Estimates for ideal, clean interfaces

P6₃/mmc Ho(101̄0)/C2/m Lu₂Si₂O₇(110) interface by ML-predicted r²SCAN+rVV10 (remark: this method failed a lab check: work of separation) => work of separation 1.38 J/m²